1. GaSb–InAlAs (In content 81.25%) heterointerface on a (110) GaSb substrate: ML-HSE06 + SOC (remark: this method failed a lab check) hole barrier from the first layer into the second 0.66 eV
2. monoclinic Hg₂Si₂SbP₃(30-1) in C2: ML-DFT (r2SCAN) ionization energy 5.18 eV
3. Ge–In₀.₀₆₂₅Al₀.₁₂₅Ga₀.₈₁₂₅As heterointerface on a (001) GaAs substrate: ML-HSE06 + SOC (remark: this method failed a lab check) electron barrier from the first layer into the second 0.01 eV
4. Cr(110) on Pb-ended PbTiO3(100) (tetragonal perovskite structure): ML-r2SCAN+rVV10 (remark: this method failed a lab check) work of separation 1.25 J/m²
5. YInO3/SrZr0.5Hf0.5O3 on BiSc0.25In0.75O3(001): an ML model of a dielectric-dependent hybrid + SOC (remark: this method failed a lab check) hole barrier from the first layer into the second 0.64 eV
6. rhombohedral Ba₂ZrTiS₆(10-17) in R-3m, from the bulk band edges: ML-hybrid DFT (HSE06) ionization energy 5.67 eV
7. KZrSe2F in Pnma, (100) surface: ML-r2SCAN+rVV10 surface energy 0.35 J/m2
8. trigonal Mg₅Ir₂O₉ in P321: ML-r2SCANh predicted band gap 1.03 eV
9. TbNi2GeAs in Pmmn: ML-DFT (r2SCAN) bulk modulus 133 GPa
10. ZnCdSe (Zn content 31.25%)–GaAsSb (Sb content 93.75%) heterointerface on a (001) InP substrate: ML-HSE06 + SOC (remark: this method failed a lab check) hole barrier from the first layer into the second -1.58 eV
11. GeClF3 in Cmc21, (110) surface: ML-r2SCAN+rVV10 surface energy 0.09 J/m2
12. Sn(100)/La₂Zr₂O₇(110): ML-r2SCAN+rVV10 with HSE06 band edges (remark: this method failed a lab check) electron barrier 1.78 eV
13. monoclinic La₂NiGa in P2₁/m, neutral La vacancy (V(La)), La-rich limit: ML-DFT (r2SCAN) defect formation energy 2.23 eV
14. AlGaAs (Al content 81.25%)–AlP heterointerface on a (001) GaAs substrate: ML-HSE06 + SOC (remark: this method failed a lab check) electron barrier from the first layer into the second -0.54 eV
15. CoAl(110) coating on Mo₅Si₃(101) (W5Si3 type): ML-r2SCAN+rVV10 (remark: this method failed a lab check) work of separation 3.94 J/m²
16. rhombohedral Zr₄WC₅ in R-3m: ML-DFT-PBEsol predicted band gap 0.00 eV
17. orthorhombic Ag₂CaCrF₇ in Imma: ML-r2SCAN+U energy of formation -2.74 eV/atom
18. orthorhombic CaInAl₄As₅O in Pmc2₁: ML-DFT (r2SCAN) electronic permittivity by r2SCAN 7.74
19. tetragonal AgMg₂InS₄ in I-42m, one silver and one magnesium atom with their lattice sites swapped, charge: 0: ML-DFT (r2SCAN) energy to exchange two nearby atoms 0.44 eV
20. InAlAs (In content 43.75%)–In₀.₇₅Ga₀.₂₅As₀.₁₂₅P₀.₈₇₅ heterointerface on a (001) In₀.₄₃₇₅Ga₀.₅₆₂₅As substrate: ML-HSE06 + SOC (remark: this method failed a lab check) electron barrier from the first layer into the second -0.32 eV
21. YH₂ contact to GaSb(001): ML-r2SCAN with HSE06 band edges (remark: this method failed a lab check) electron barrier 0.14 eV
22. PbSnO₃–SrTiO₃ heterointerface on a (001) SrTiO₃ substrate: an ML model of a dielectric-dependent hybrid + SOC (remark: this method failed a lab check) hole barrier from the first layer into the second 0.33 eV
23. orthorhombic La₈Er₂ZnGeO₁₈ in P2₁2₁2: ML-DFT (r2SCAN) (remark: without LO-TO splitting) top optical phonon 699 cm-1
24. orthorhombic CaMoO₄ in Pbcn: ML-DFT (r2SCAN) energy of formation -2.69 eV/atom